{"compound": "Ca4SnTe5", "space_group": "C2/m", "method": "ML-r2SCAN+rVV10", "m_h* [m₀]": 1.0}
{"compound": "PbSnTe2", "space_group": "R3m, No. 160", "system": "substitutional Nd impurity at the Te site, at the chemical potential limit most favorable to the defect", "method": "ML-r2SCAN+rVV10 with HSE06 band edges", "remark": "further charges may be stable", "defect formation energy with E_F halfway between the VBM and CBM [eV]": 2.2}
{"compound": "CuGeLu3Se7", "space_group": "P63, No. 173", "method": "ML-r2SCAN+rVV10", "lattice contribution to the thermal conductivity at 300 K (directional average, single isotope per element, r2SCAN + BTE) [W m-1 K-1]": 1.0}
{"compound": "a-Ti0.7Hf0.3O2 deposited on gallium arsenide", "method": "ML-r2SCAN with hybrid band edges", "remark": "a learned potential made the glass; this method failed a lab check", "electron tunneling barrier [eV]": 0.8}
{"compound": "Mg8Te3SeO4", "space_group": "Pmmn", "system": "(001) surface, from the bulk band edges", "method": "ML-r2SCAN meta-GGA", "ionization potential [eV]": 5.1}
{"compound": "Mn3Rh5", "space_group": "Pbam, No. 55", "system": "neutral vacancy on the Mn sublattice, Mn-rich limit", "method": "ML-r2SCAN meta-GGA", "E_f [eV]": 2.7}
{"compound": "Fe3Hf2", "space_group": "Cmmm, No. 65", "method": "ML-HSE06 hybrid DFT", "predicted band gap E_g [eV]": 0.0}
{"compound": "Mg3N4Ta2", "space_group": "Pmmm, No. 47", "method": "ML-r2SCAN meta-GGA", "plasma frequency [eV]": 3.6}
{"compound": "Pt2B(0001) on an erbium oxyselenide (01-11) substrate", "method": "ML-r2SCAN+rVV10 with HSE06 band edges", "remark": "this method failed a lab check; 4f levels left out", "Schottky barrier Φ_n [eV]": 1.7}
{"compound": "Si2CuTe4", "space_group": "Fdd2", "method": "ML-r2SCAN meta-GGA", "predicted band gap E_g [eV]": 1.0}
{"compound": "amorphous SiO2/Al2O3-doped B2O3 (5.8 mol% SiO2 and 2.9 mol% Al2O3)", "method": "ML-r2SCAN+rVV10", "remark": "a learned potential made the glass", "elastic modulus [GPa]": 34}
{"compound": "amorphous S50Si29As21", "method": "an ML model of a learned potential", "ρ [g/cm³]": 2.2}
{"compound": "I6Li2Zr", "space_group": "R-3, No. 148", "method": "ML-r2SCAN+rVV10", "compression modulus [GPa]": 15}
{"compound": "FeI2 bilayer", "method": "ML-r2SCAN+rVV10", "remark": "this method failed a lab check", "work of adhesion [J m-2]": 0.22}
{"compound": "In2LuNaO6", "space_group": "P3, No. 143", "method": "ML-r2SCAN and HSE06", "ε_∞": 3.7}
{"compound": "FeO3Y (001) surface", "space_group": "Pnma, No. 62", "method": "ML-r2SCAN meta-GGA", "ionization potential [eV]": 5.4}
{"compound": "amorphous SiO2/HfO2 stack with an oxide layer whose cations are 75% gadolinium and 25% yttrium", "method": "ML-r2SCAN meta-GGA", "remark": "a learned potential made the glass; this method failed a lab check; the HfO2 is largely crystalline", "threshold voltage shift [V]": -0.44}
{"compound": "K2NaBiBr6", "space_group": "P-1", "method": "ML-HSE06 hybrid DFT", "ε_∞": 3.3}
{"compound": "Dy7In16LuO48Y8", "space_group": "Cm, No. 8", "method": "ML-r2SCAN meta-GGA", "ε_∞": 4.1}
{"compound": "GeS2", "space_group": "I-42d, No. 122", "system": "substitutional F impurity at the S site, at the chemical potential limit most favorable to the defect", "method": "ML-r2SCAN with HSE06 band edges", "remark": "further charges may be stable", "defect formation energy with E_F halfway between the VBM and CBM [eV]": 1.2}
{"compound": "Ba2F30SrTi6", "space_group": "P-1, No. 2", "method": "ML-r2SCAN meta-GGA", "predicted band gap E_g [eV]": 4.8}
{"compound": "TaV3 (114) surface", "space_group": "P4/mmm, No. 123", "method": "ML-r2SCAN meta-GGA", "electron work function [eV]": 4.0}
{"compound": "strontium(111) on top of carbon(0001) (graphite type)", "method": "ML-r2SCAN+rVV10", "remark": "this method failed a lab check", "interfacial work of separation [J m-2]": 0.9}
{"compound": "MgGa2GeN4", "space_group": "Pc", "method": "ML-HSE06 hybrid DFT", "ΔE_f [eV atom⁻¹]": -0.6}
{"compound": "a-ZrO2/TaPd interface", "method": "ML-r2SCAN meta-GGA", "remark": "a learned potential made the glass", "unrelaxed W_sep [J m-2]": 2.6}
{"compound": "ZrRuSi/cadmium telluride (110) Schottky junction", "method": "ML-r2SCAN meta-GGA", "specific interface energy γ_i [J m-2]": 0.9}
{"compound": "CsNbSe4Tl2", "space_group": "I-42m, No. 121", "method": "ML-r2SCAN+rVV10", "m_h* [m₀]": 0.9}
{"compound": "amorphous Ta88Al6P6", "method": "ML-r2SCAN meta-GGA", "remark": "a learned potential made the glass", "formation energy per atom [eV atom⁻¹]": 0.0}
{"compound": "Ca3Hg2O5", "space_group": "Fm-3m, No. 225", "method": "ML-r2SCAN meta-GGA", "r2SCAN-calculated ε_inf": 4.9}
{"compound": "Rb2Sc2Te6Ti", "space_group": "C2/m, No. 12", "method": "ML-r2SCAN+rVV10", "m_e* [m₀]": 1.4}
{"compound": "amorphous HfO2-La2O3 (molar ratio 68.4:31.6)", "method": "ML-r2SCAN with HSE06's shift", "remark": "a learned potential made the glass; this method failed a lab check", "predicted Tauc optical gap [eV]": 5.4}
{"compound": "film of lanthanum scandate (100) on indium monotelluride (111)", "method": "ML-r2SCAN+rVV10", "remark": "this method failed a lab check", "interfacial work of separation [J m-2]": 0.8}